Surrogate-model predictions

According to ML-predicted r2SCAN+rVV10, a film of Li(110) [Im-3m] on MoSe2(0001) [P63/mmc] (remark: this method failed a lab check: work of separation) has an ideal work of separation (W_sep) of 1.1 J m⁻².
At the ML-predicted r2SCAN+rVV10 level, a film of Bi2Te3(0001) [R-3m] on YAlO3(001) [Pnma] shows an ideal work of separation (W_sep) of 0.3 J m⁻².
According to ML-predicted r2SCAN+rVV10, Immm V3B4(001) on P63mc GaN(10-10) (remark: this method failed a lab check: work of separation) has an ideal work of separation (W_sep) of 2.7 J m⁻².
At the ML-predicted r2SCAN+rVV10 level, a film of SrY2O4(100) [Pnma] on CaO2H2(0001) [P-3m1] shows an ideal work of separation (W_sep) of 0.8 J m⁻².